# Properties predicted by machine learning (not first-principles results)

ML-r2SCAN meta-GGA gives VPdPt (space group No. 156) a B0 of 209 GPa.